ML-PBEsol+U predicts that Ca2ZnO3 (Immm) has a static dielectric constant κ of 30.8.

ML-r2SCAN and r2SCAN+rVV10 gives Ba2Sr2As2O (I4/mmm) a static dielectric constant κ of 26.1.

ML-PBE0 predicts that RbCO2F (P2_1/m) has a static dielectric constant κ of 4.68.

ML-r²SCAN gives the strontium indium aluminum sulfide Sr2InAlS5 (Cmc2_1) a static dielectric constant κ of 14.7.

ML-r2SCAN+U and HSE06 predicts that BiSbSiO6 (P312) has a static dielectric constant κ of 22.4.

ML-r²SCAN predicts that Sr3Sb2W4O19 (R-3c) has a static dielectric constant κ of 12.0.

ML-r²SCAN gives Mg2CdV2O8 (P21/c) a static dielectric constant κ of 10.7.

ML-r²SCAN gives Y5Si3O12N (P21/m) a static dielectric constant κ of 13.7.

ML-r²SCAN predicts that Na5NCl2 (R-3m) has a static dielectric constant κ of 10.2.

ML-HSE06 gives the copper beryllium gallium selenide CuBeGaSe3 (P2_1) a static dielectric constant κ of 9.0.

ML-r2SCAN+rVV10 gives full-Heusler Na2TlSb a static dielectric constant κ of 60.8.

ML-r²SCAN gives Mg3CaO4 (Cmmm) a static dielectric constant κ of 13.2.

ML-r2SCAN+U and HSE06 predicts that Sr3Hf4Cu3N4O8 (P4_2/nmc) has a static dielectric constant κ of 34.0.

ML-r²SCAN gives Sr18NiZr6Ge2O36 (Fmmm) a static dielectric constant κ of 28.4.

ML-r²SCAN gives LiZnAs (F-43m) a static dielectric constant κ of 15.8.

ML-r²SCAN predicts that Pb3AlF9·H2O (P-1) has a static dielectric constant κ of 18.5.

ML-r²SCAN predicts that K3NpO4(OH)2·2H2O (P2_1/c) has a static dielectric constant κ of 7.3.

ML-r²SCAN predicts that LuBO3 (P6_3cm) has a static dielectric constant κ of 9.5.

ML-r2SCAN and r2SCAN+rVV10 predicts that the thallium silver thorium selenide TlAgThSe3 (Cmcm) has a static dielectric constant κ of 20.6.

ML-r2SCAN+U and HSE06 predicts that W(AsO3)(AsO4) (P3) has a static dielectric constant κ of 11.0.

ML-r²SCAN predicts that OsAsTe (P2_1/c) has a static dielectric constant κ of 25.1.

ML-r2SCAN+U, with HSE06's ε∞ gives the zinc iron oxide ZnFe2O4 (Fd-3m) a static dielectric constant κ of 16.0.

ML-r²SCAN predicts that Cr3Fe2Bi3N7O7 (P2_1) has a static dielectric constant κ of 28.3.

ML-r²SCAN gives C13H20O5 (P2_1/c) a static dielectric constant κ of 3.69.